Machine-learning estimates, not calculations

ML-estimated r2SCAN+rVV10 gives cesium sulfide (101) with a zinc(0001) overlayer (remark: this method failed a lab check: work of separation) a work of interfacial separation of 0.51 J/m2.
ML-estimated r2SCAN+rVV10 predicts that titanium nitride (001)/Pd-terminated PdCoO2(0001) (remark: this method has passed no lab check, and failed one on pairs that react) has a work of separation (WoS) of 3.11 J/m2.
ML-estimated r2SCAN+rVV10 gives thorium(111) with a niobium(100) overlayer a work of interfacial separation of 3.21 J/m2.
ML-estimated r2SCAN+rVV10 predicts that Fd-3m ScNi2(110) on P63/mmc Hf(0001) has a work of interfacial separation of 4.36 J/m2.
ML-estimated r2SCAN+rVV10 gives P63mc ZnO(10-10) on R-3m La2GeI2(0001) a work of interfacial separation of 0.34 J/m2.
ML-estimated r2SCAN+rVV10 predicts that silicon triboride (100) with an aluminum antimonide (110) overlayer has a work of interfacial separation of 2.29 J/m2.
ML-estimated r2SCAN+rVV10 predicts that Im-3m Cr(110) on P42/mnm TaO2(100) has a work of interfacial separation of 2.53 J/m2.
ML-estimated r2SCAN+rVV10 predicts that rhenium(10-11) with a terbium monotelluride (100) overlayer has a work of interfacial separation of 2.41 J/m2.
ML-estimated r2SCAN+rVV10 predicts that scandium vanadate (101) with a Co2FeAl(111) overlayer (remark: this method failed a lab check: work of separation) has a work of interfacial separation of 1.58 J/m2.
ML-estimated r2SCAN+rVV10 gives nickel(111) with a Pt2Ge3(100) overlayer a work of interfacial separation of 3.37 J/m2.
ML-estimated r2SCAN+rVV10 gives P6/mmm YGa2(10-11) on Pm-3m ZrRh3(100) a work of interfacial separation of 3.98 J/m2.
ML-estimated r2SCAN+rVV10 gives SrAgP(10-10) with a lithium iodide (100) overlayer a work of interfacial separation of 0.5 J/m2.
ML-estimated r2SCAN+rVV10 predicts that I4/mmm In(110) on I4/mmm Th2N2Te(103) (remark: this method failed a lab check: work of separation) has a work of interfacial separation of 0.79 J/m2.
ML-estimated r2SCAN+rVV10 gives P63/mmc Pm(0001) on P3221 SiO2(10-10) (remark: this method failed a lab check: work of separation) a work of interfacial separation of 3.11 J/m2.
ML-estimated r2SCAN+rVV10 gives hexagonal gallium nitride (10-10) with an iridium(100) overlayer (remark: this method failed a lab check: work of separation) a work of interfacial separation of 3.07 J/m2.
ML-estimated r2SCAN+rVV10 gives RbLaS2(0001) with a CaAgAs(0001) overlayer a work of interfacial separation of 0.82 J/m2.
ML-estimated r2SCAN+rVV10 predicts that LaGa2(0001) with a chromium monoboride (010) overlayer has a work of interfacial separation of 3.43 J/m2.
ML-estimated r2SCAN+rVV10 predicts that vanadium diboride (10-12) with a Ti3AlC(100) overlayer has a work of interfacial separation of 4.81 J/m2.
ML-estimated r2SCAN+rVV10 gives SrMg(110) with a ditungsten carbide (101) overlayer a work of interfacial separation of 2.58 J/m2.
ML-estimated r2SCAN+rVV10 predicts that SrN6(001) with a cobalt(II) oxide (100) overlayer has a work of interfacial separation of 0.75 J/m2.
ML-estimated r2SCAN+rVV10 predicts that P3121 BiPO4(0001) on R-3m NaYS2(0001) has a work of interfacial separation of 0.94 J/m2.
ML-estimated r2SCAN+rVV10 predicts that NbAu2(10-10) with a platinum manganese (110) overlayer has a work of interfacial separation of 4.09 J/m2.
ML-estimated r2SCAN+rVV10 predicts that strontium telluride (100) with a trinickel diselenide (10-11) overlayer (remark: this method failed a lab check: work of separation) has a work of interfacial separation of 0.49 J/m2.
ML-estimated r2SCAN+rVV10 gives Pm-3n Mo3Ga(110) on P6/mmm YCu5(10-10) a work of interfacial separation of 3.66 J/m2.